Estimates, from a fitted model

# ML-estimated band gap [electronvolts]; ML-estimated θ_D [kelvin]; ML-estimated modulus of compression [GPa]; ML-estimated total thermal conductivity [W/(cm K)]
ScOCl0.06I0.94 = 3.32 246 38.6 0.0346
Ce3FeIn0.05Ga0.95S7 (space group P63) = 1.74 273 64 0.0128
CuGa2S4 = 1.56 306 60 0.0314
Au2Br5S4Sr4 = 2.16 180 31.6 0.0061
Rb0.2K1.8GeAg2Se4 = 2.09 167 23.3 0.00367
B2Se2Te = 2.25 201 20.7 0.060
cubic Si0.9Sn0.1P2 (space group Pa-3, #205) = 1.52 501 86 0.093
BaNdRbSSe2 = 3.00 210 36.8 0.0139
H6N3O4Ru2SbSe = 1.85 282 33.1 0.0196
hexagonal GeNaP (space group P63mc, #186) = 1.22 357 43.5 0.0411
Ga3O3Sb = 1.30 322 78 0.0317
HgRbSe9Si3Y = 2.20 182 27.6 0.00463
Mg3Sb0.4P0.6N = 1.28 550 86 0.0392
Al2TeSe4 = 2.04 221 23.4 0.0108
Ca9In6GaSbAs12 = 0.95 255 50 0.0133
La0.7Lu0.3GaO3 = 4.68 454 159 0.0296
F6NSbSe = 3.68 174 14.8 0.0095
In1.01Cu1.63Se1.37 = 1.04 204 63 0.112
Cl6SeTl2 = 2.52 147 20.4 0.0056
trigonal Mg2Al2Ga0.15Se2.85Te2 (space group P-3m1, #164) = 2.82 223 38.0 0.0261
AgVS3 = 0.61 262 67 0.0090
Ga1.8In0.2Se3 = 2.27 232 41.8 0.0133
Cu7IMnSe5 = 1.13 199 63 0.0086
Bi2Gd0.95Y0.05O4Cl = 2.36 279 74 0.0188
LiCaGaF6 = 10.26 432 63 0.0372
La4InBiS9 = 1.81 263 59 0.0070
Ag2GeMgS4 = 2.73 247 58 0.0066
Al0.23Cd0.77Sb0.45Te0.55 = 1.30 184 46.2 0.0175
Cu4.8K1.2PS5Cl = 2.55 274 53 0.0073
Ba3GdAlS6 (space group R-3c) = 3.31 247 51 0.0082
Nb1.6Ta0.4O5 = 3.41 437 134 0.0190
Ge3O4Pr4 = 0.70 306 90 0.052